Predictions of a model fitted to DFT for known or invented materials (not simulated directly)

Calculations on Bi(0001) on ZrO2-ended BaZrO3(001) (cubic perovskite structure) with ML-r2SCAN+rVV10 with HSE06 band edges yield an n-type barrier height of 2.42 eV.
Calculations on Cr(110) on CaZrO3(001) (orthorhombic perovskite structure) with ML-r2SCAN+rVV10 with HSE06 band edges yield an n-type barrier height of 1.05 eV.
With ML-r2SCAN+rVV10 with HSE06 band edges, we obtain for Ru(0001) on TeO2(101) (paratellurite structure) an n-type barrier height of 1.83 eV.
With ML-r2SCAN+rVV10 with HSE06 band edges, we obtain for Al(111) on LaGaO3(010) (orthorhombic perovskite structure) an n-type barrier height of 1.93 eV.
Calculations on NiAl(110) on In2O3(110) (bixbyite structure) with ML-r2SCAN+rVV10 with HSE06 band edges yield an n-type barrier height of -0.34 eV.
With ML-r2SCAN+rVV10 with HSE06 band edges, we obtain for Ag(111) on BaF2(111) (fluorite structure) an n-type barrier height of 3.62 eV.
With ML-r2SCAN+rVV10 with HSE06 band edges, we obtain for CuPd(110) on Nb2O5(110) (B-type pentoxide structure) an n-type barrier height of 1.41 eV.
With ML-r2SCAN+rVV10 with HSE06 band edges, we obtain for Ni(001) on KMgF3(110) (cubic perovskite structure) an n-type barrier height of 3.37 eV.
Calculations on Cd(0001) on NaTaO3(001) (orthorhombic perovskite structure) with ML-r2SCAN+rVV10 with HSE06 band edges yield an n-type barrier height of 0.11 eV.
With ML-r2SCAN+rVV10 with HSE06 band edges, we obtain for Ir(001) on YF3(001) (β-YF3 structure) an n-type barrier height of 4.98 eV.
With ML-r2SCAN+rVV10 with HSE06 band edges, we obtain for TiN(001) on In2O3(01−12) (corundum structure) an n-type barrier height of -0.65 eV.
With ML-r2SCAN+rVV10 with HSE06 band edges, we obtain for Sb(0001) on SrF2(110) (fluorite structure) an n-type barrier height of 5.05 eV.
With ML-r2SCAN+rVV10 with HSE06 band edges, we obtain for Na(110) on TiO2(101) (anatase structure) an n-type barrier height of -0.08 eV.
With ML-r2SCAN+rVV10 with HSE06 band edges, we obtain for Be(0001) on YVO4(110) (zircon structure) an n-type barrier height of 0.39 eV.
Calculations on Pb(111) on NaCl(001) (rock salt structure) with ML-r2SCAN+rVV10 with HSE06 band edges yield an n-type barrier height of 2.82 eV.
With ML-r2SCAN+rVV10 with HSE06 band edges, we obtain for Pt3Sn(111) on CaWO4(001) (scheelite structure) an n-type barrier height of 1.61 eV.
Calculations on In(101) on SrO(001) (rock salt structure) with ML-r2SCAN+rVV10 with HSE06 band edges yield an n-type barrier height of 1.78 eV.
Calculations on Zn(0001) on HfO2(−111) (baddeleyite structure) with ML-r2SCAN+rVV10 with HSE06 band edges yield an n-type barrier height of 1.61 eV.
Calculations on Ta(110) on NaF(001) (rock salt structure) with ML-r2SCAN+rVV10 with HSE06 band edges yield an n-type barrier height of 2.31 eV.
With ML-r2SCAN+rVV10 with HSE06 band edges, we obtain for Ti(0001) on LaPO4(001) (monazite structure) an n-type barrier height of 2.37 eV.
Calculations on Pt(111) on Bi2O3(−101) (bismite structure) with ML-r2SCAN+rVV10 with HSE06 band edges yield an n-type barrier height of 2.04 eV.
With ML-r2SCAN+rVV10 with HSE06 band edges, we obtain for TiN(001) on CaSnO3(001) (orthorhombic perovskite structure) an n-type barrier height of 0.24 eV.
With ML-r2SCAN+rVV10 with HSE06 band edges, we obtain for Pt(111) on C(111) (diamond structure) an n-type barrier height of 3.94 eV.
With ML-r2SCAN+rVV10 with HSE06 band edges, we obtain for Cu(001) on SnO2(100) (rutile structure) an n-type barrier height of -0.35 eV.